Surrogate-model predictions

formula & space group & case & method & remark & result \\
\hline
CuAu-I ordered InGaAs2 & P-4m2 & Be on Ga's site next to Mn on Ga's site, an ordered alloy & ML-DFT-HSE06 & - & binding energy for Be$_\text{Ga}^{1-}$ + Mn$_\text{Ga}^{0}$ -> (Be$_\text{Ga}$-Mn$_\text{Ga}$)$^{1-}$ (isolated defects minus complex) -0.01 eV \\
monoclinic O$_{2}$Zr & P2$_{1}$/c & Sb at the Zr position neighboring Cl at the O position & surrogate DFT-HSE06 & - & binding energy for Cl$_\text{O}^{3+}$ + Sb$_\text{Zr}^{1+}$ -> (Cl$_\text{O}$-Sb$_\text{Zr}$)$^{4+}$ (isolated defects minus complex) -0.48 eV \\
2H-S$_{2}$W & - & N at the S position neighboring Ca at the W position & ML-predicted DFT-HSE06 & shallow levels aren't counted & (2−/1−) CTL above the VBM 0.72 eV \\
GaInO$_{4}$Zn & P2/m & Cd at the Ga position neighboring Cd at the Ga position, an ordered alloy & ML-DFT-HSE06 & - & binding energy for Cd$_\text{Ga}^{0}$ + Cd$_\text{Ga}^{1+}$ -> (Cd$_\text{Ga}$-Cd$_\text{Ga}$)$^{1+}$ (isolated defects minus complex) 0.27 eV \\
zinc-blende GaAs & F-43m & Ba on Ga's site next to interstitial Co & ML-predicted DFT-HSE06 & shallow levels aren't counted & (0/1+) CTL above the VBM 0.12 eV \\
cassiterite (O$_{2}$Sn) & - & Zn at the Sn position neighboring Ag at the Sn position & ML-estimated DFT-HSE06 & - & binding energy for neutral defects (isolated defects minus complex) 1.24 eV \\
monoclinic HfO2 & P21/c & Ta on Hf's site next to interstitial Na & estimated DFT-HSE06 & - & binding energy for Ta$_\text{Hf}^{1-}$ + Na$_\text{i}^{1+}$ -> (Ta$_\text{Hf}$-Na$_\text{i}$)$^{0}$ (isolated defects minus complex) 0.56 eV \\
alpha-quartz O$_{2}$Si & P3$_{2}$21 & F interstitial neighboring Ag at the Si position & surrogate DFT-HSE06 & - & binding energy for Ag$_\text{Si}^{3-}$ + F$_\text{i}^{1-}$ -> (Ag$_\text{Si}$-F$_\text{i}$)$^{4-}$ (isolated defects minus complex) -1.34 eV \\
c-Si & - & Ni interstitial neighboring Ge on a lattice site & surrogate DFT-HSE06 & - & binding energy for Ge$_\text{Si}^{0}$ + Ni$_\text{i}^{0}$ -> (Ge$_\text{Si}$-Ni$_\text{i}$)$^{0}$ (isolated defects minus complex) -0.07 eV \\
bixbyite In$_{2}$O$_{3}$ & Ia$\bar{3}$ & Na at the In position neighboring N at the O position & ML-estimated DFT-HSE06 & shallow levels aren't counted & (1+/2+) CTL below the CBM 1.21 eV \\
diamond-cubic Ge & Fd-3m & Ga on Ge's site next to Sb on Ge's site & ML-DFT-HSE06 & - & binding energy for Fermi energy at the conduction band edge (isolated defects minus complex) 0.44 eV \\
rock-salt MgO & - & migration of the Y$_\text{Mg}$–V$_\text{Mg}$ pair, -1 charge state & ML-predicted DFT-r2SCAN & - & migration barrier 2.8 eV \\
cubic InP & F$\bar{4}$3m & Cr interstitial neighboring C at the P position & ML-DFT-HSE06 & - & binding energy for C$_\text{P}^{1-}$ + Cr$_\text{i}^{1+}$ -> (C$_\text{P}$-Cr$_\text{i}$)$^{0}$ (isolated defects minus complex) 0.66 eV \\
beta-Ga$_{2}$O$_{3}$ & C2/m & O interstitial neighboring the Li interstitial & surrogate DFT-HSE06 & - & binding energy for neutral defects (isolated defects minus complex) 1.56 eV \\
ceria (CeO$_{2}$) & - & Zr at the Ce position neighboring N at the O position & surrogate DFT-HSE06 & - & binding energy for Fermi energy at mid-gap (isolated defects minus complex) 0.41 eV \\
argutite (GeO$_{2}$) & - & Fe interstitial neighboring Ti at the Ge position & ML-predicted DFT-HSE06 & shallow levels aren't counted & (1+/2+) CTL above the VBM 2.04 eV \\
2H-MoS2 & P63/mmc & Si on Mo's site next to interstitial Mn & ML-DFT-HSE06 & shallow levels aren't counted & (0/1+) CTL above the VBM 0.1 eV \\
zinc-blende SZn & F$\bar{4}$3m & Zn vacancy neighboring Sc at the Zn position & estimated DFT-HSE06 & - & binding energy for Sc$_\text{Zn}^{1+}$ + V$_\text{Zn}^{0}$ -> (Sc$_\text{Zn}$-V$_\text{Zn}$)$^{1+}$ (isolated defects minus complex) 0.36 eV \\
zinc-blende SeZn & - & Hf at the Zn position neighboring C at the Zn position & surrogate DFT-HSE06 & - & binding energy for C$_\text{Zn}^{2+}$ + Hf$_\text{Zn}^{2+}$ -> (C$_\text{Zn}$-Hf$_\text{Zn}$)$^{4+}$ (isolated defects minus complex) -1.01 eV \\
Al2O3 & C2/m & N migration by the interstitial mechanism, θ-phase, charge +1 & estimated DFT-HSE06 & - & migration barrier 1.81 eV \\
h-BN & P63/mmc & C on N's site next to La on B's site & ML-estimated DFT-HSE06 & shallow levels aren't counted & (1+/2+) CTL above the VBM 0.32 eV \\
alpha-GaN & - & Ga interstitial neighboring C at the Ga position & ML-estimated DFT-HSE06 & shallow levels aren't counted & (0/1+) CTL above the VBM 2.88 eV \\
wurtzite BeO & P63mc & interstitial Cu next to interstitial H & ML-predicted DFT-HSE06 & - & binding energy for Cu$_\text{i}^{1+}$ + H$_\text{i}^{1+}$ -> (Cu$_\text{i}$-H$_\text{i}$)$^{2+}$ (isolated defects minus complex) -0.42 eV \\
rutile O$_{2}$Ti & - & Ni hopping between interstitial positions, neutral & surrogate DFT-r2SCAN & - & migration barrier 0.56 eV \\
zinc-blende GaP & - & Hf hopping between interstitial positions, +3 charge state & ML-predicted DFT-r2SCAN & - & migration barrier 1.77 eV \\
zinc-blende GeSi & F$\bar{4}$3m & Li interstitial neighboring a Si vacancy, an ordered alloy & ML-estimated DFT-HSE06 & shallow levels aren't counted & (0/1+) CTL above the VBM 0.02 eV \\
4H-CSi & P6$_{3}$mc & C vacancy neighboring Ba at the Si position & estimated DFT-HSE06 & - & binding energy for Ba$_\text{Si}^{1-}$ + V$_\text{C}^{2+}$ -> (Ba$_\text{Si}$-V$_\text{C}$)$^{1+}$ (isolated defects minus complex) 4.91 eV \\
zinc-blende GaSb & F$\bar{4}$3m & F at the Sb position neighboring Al at the Ga position & ML-estimated DFT-HSE06 & shallow levels aren't counted & (2−/0) CTL above the VBM 0.66 eV \\
wurtzite AlN & - & Zr at the Al position neighboring O at the N position & ML-estimated DFT-HSE06 & - & binding energy for neutral defects (isolated defects minus complex) 1.43 eV \\
bixbyite O$_{3}$Y$_{2}$ & - & migration of the Cl$_\text{O}$–V$_\text{O}$ pair, +3 charge state & ML-predicted DFT-r2SCAN & - & migration barrier 1.53 eV \\
cubic Sc2O3 & Ia-3 & Mn on Sc's site next to interstitial C & estimated DFT-HSE06 & - & binding energy for Mn$_\text{Sc}^{2-}$ + C$_\text{i}^{2-}$ -> (Mn$_\text{Sc}$-C$_\text{i}$)$^{4-}$ (isolated defects minus complex) -0.46 eV \\
antiferrodistortive O$_{3}$SrTi & - & Hf at the Ti position neighboring Ca at the Ti position & surrogate DFT-HSE06 & - & binding energy for Ca$_\text{Ti}^{2-}$ + Hf$_\text{Ti}^{0}$ -> (Ca$_\text{Ti}$-Hf$_\text{Ti}$)$^{2-}$ (isolated defects minus complex) -0.15 eV \\